formula, space group, method, product of resistivity and mean free path [×10⁻¹⁶ Ω m²]
Ca2MnNiO6, C2/m, ML-r²SCAN+U, 73
GaIr4Ni4Rh4Zn3, P1, ML-r2SCAN, 15.9
BiMn2Te3, P-3m1, ML-r²SCAN+rVV10, 37.1
Mo2Ta, Fmmm, ML-r2SCAN, 8.4
BaLaNiPd, Pmmm, ML-r2SCAN, 17.5
Al3Ni5, P4/mmm, ML-r2SCAN, 10.8
AuCdGe6Rb2, C2/m, ML-r2SCAN, 42.7
Zr10InSb5, I422, ML-r2SCAN, 26.6
MoOs4Re3, Pmm2, ML-r2SCAN, 7.4
Sr3Ca8La, R3m, ML-r2SCAN, 51.3
Bi2In2La5, Cmce, ML-r²SCAN+rVV10, 69
Au2C2Mo3Nb, P3m1, ML-r2SCAN, 11.4